ML estimates:

compound  space group  functional  remark  highest zone-center phonon [cm⁻¹]
Rb3NiMo2W4O17  P21  ML-r2SCAN+U  without LO-TO splitting  887
Na4MnSi2CO8  Pc  ML-r2SCAN+U  without LO-TO splitting  1278
Zn5Te3Se2  P1  ML-r2SCAN+rVV10  without LO-TO splitting  216
La2Co2SbAsO2  P4mm  ML-DFT-r2SCAN  without LO-TO splitting  422
Eu2YHoCuO8  C2  ML-DFT-r2SCAN  without LO-TO splitting  641
Ca5CrN5  C2/m  ML-DFT-HSE06  without LO-TO splitting  867
Na3Nd3Mg3In4Se15  P21  ML-r2SCAN+rVV10  without LO-TO splitting  302
Y4TiGe2O9F6  Cmcm  ML-DFT-r2SCAN  without LO-TO splitting  831
In2AgBiS5  Pnma  ML-DFT-r2SCAN  without LO-TO splitting  328
Ru2ZrSb  I4/mmm  ML-DFT-r2SCAN  without LO-TO splitting  214
MgMnO(PO4)  C2/c  ML-r2SCAN+U  without LO-TO splitting  1087
Ca2Ta2O7  C2/m  ML-DFT-r2SCAN  without LO-TO splitting  907
YAgTeSe  R-3m  ML-r2SCAN+rVV10  without LO-TO splitting  191
La5Nb3Cl12  R-3c  ML-r2SCAN+rVV10  without LO-TO splitting  295
SrAg2F8  I422  ML-DFT-r2SCAN  without LO-TO splitting  591
K3Ta3OSe2F12  P4/n  ML-r2SCANh  without LO-TO splitting  870
Y6Mg3O2N2Se6F2  P-1  ML-r2SCAN+rVV10  without LO-TO splitting  674
SrPd5  P31m  ML-DFT-r2SCAN  without LO-TO splitting  235
Al4(P2Se6)3  C2  ML-r2SCAN+rVV10  without LO-TO splitting  506
FeP  P6/mmm  ML-DFT-r2SCAN  without LO-TO splitting  434
CaBi2NiO6  P21/c  ML-r2SCAN+U  without LO-TO splitting  542
LiMg4Ag3Rh4F24  P21  ML-r2SCAN+rVV10  without LO-TO splitting  615
Si2Ni3Ge7S21  R-3  ML-r2SCAN+rVV10  without LO-TO splitting  520
Heusler Fe2CrSi  -  ML-DFT-r2SCAN  without LO-TO splitting  350